1. amorphous Zr15.1Si8.3W7.4O69.1: ML-r2SCAN+rVV10 (remark: a learned potential made the glass) per-atom formation energy -3.03 eV/atom